{"compound": "MgCoSeO4", "space_group": "Pnma", "method": "ML-r2SCAN+U and HSE06", "clamped-ion dielectric permittivity ε(∞)": 3.4}